Surrogate-model predictions

compound, functional, remark, work of separation (WoS) [J/m²]
Ni3S2(10-11) [R32] on top of In4Se3(100) [Pnnm], estimated r2SCAN+rVV10, this method failed a lab check: work of separation, 1.02
Pnma Co2Si(001) on R-3m MgCN2(11-20), estimated r2SCAN+rVV10, this method failed a lab check: work of separation, 0.89